Machine-learning estimates, not calculations

At the ML-predicted r2SCAN level, the +1 state of N_int in polar orthorhombic HfO2 shows a kinetic barrier to long-range diffusion of 1.28 eV.
According to ML-HSE06, Se on O's site next to interstitial Mn in α-Al2O3 (remark: shallow levels aren't counted) has a (+2/+1) level measured from the valence band maximum of 3.51 eV.
At the ML-predicted HSE06 level, C on O's site next to Ge on Ga's site in β-Ga2O3 shows an energy lowering upon pairing, C_O(+4) + Ge_Ga(+1) → C_O–Ge_Ga(+5) of -1.06 eV.
According to ML-predicted HSE06, W on Al's site next to interstitial N in wurtzite AlN [P63mc] (remark: shallow levels aren't counted) has a +2/+1 transition level relative to the CBM (downward) of 3.47 eV.
According to ML-estimated HSE06, substitutional F on the S sublattice paired with Li at a Mo site in 2H-MoS2 [P63/mmc] has a binding energy (positive if they attract) (F_S(+1) + Li_Mo(-1) → F_S–Li_Mo(0)) of 2.05 eV.
At the estimated HSE06 level, the oxygen vacancy next to interstitial chromium in monoclinic ZrO2 (remark: shallow levels aren't counted) shows a transition level below conduction band (+5/+4) of 3.84 eV.
At the ML-HSE06 level, the Zn_i defect and the H_i defect side by side in wurtzite ZnO [P63mc] shows a defect-pair binding energy for H_i(+1) + Zn_i(+2) + 2 e⁻ → H_i–Zn_i(+1) of -0.23 eV.
According to ML-HSE06, the Ga_Hf-Lu_Zr pair in Hf0.5Zr0.5O2 in hafnia's polar orthorhombic form, with Hf and Zr in alternate (001) planes has a neutral binding energy of 0.93 eV.
At the ML-estimated HSE06 level, a Ta_Si substitution next to interstitial H in β-Si3N4 (remark: shallow levels aren't counted) shows a -1/-2 thermodynamic level (from VBM) of 5.15 eV.
At the surrogate HSE06 level, P on the O sublattice directly beside F occupying one O site in alpha-quartz SiO2 shows an energy lowering upon pairing, F_O(+1) + P_O(-1) → F_O–P_O(0) of 3.04 eV.
According to ML-r2SCAN, mobile interstitial Mo in charge state +4 in GeO2 (rutile) has a diffusion barrier of 2.12 eV.
According to surrogate HSE06, the S-on-N substitution immediately neighbouring Sb substituting for B in cubic BN has a complex binding energy with E_F at the valence band's top of -2.13 eV.
At the ML-estimated HSE06 level, an interstitial Li atom adjacent to the Au_Ge substitutional defect in diamond-cubic Ge [Fd-3m] shows a fixed-charge binding energy for Au_Ge(-1) + Li_i(+1) → Au_Ge–Li_i(0) of 0.56 eV.
At the surrogate r2SCAN level, migration of interstitial Mn in SnO2 [P42/mnm] (rutile, charge 0) shows a migration energy of 0.3 eV.
At the estimated HSE06 level, the La interstitial in charge state +3 in GaSb (zinc-blende) shows a rate-limiting migration barrier of 1.37 eV.
According to ML-predicted HSE06, a complex of La at a site normally held by C and interstitial F at nearest-neighbour separation in 4H-SiC has a complex binding energy with E_F at the valence band's top of 1.23 eV.